Calculated results with some random noise added

approximate HSE06 run on polar orthorhombic HfO2 (Pca21), strontium atom occupying a hafnium site paired with a Zr_Hf substitution finished: binding energy associated with Sr_Hf(0) + Zr_Hf(0) → Sr_Hf–Zr_Hf(0) = -0.04 eV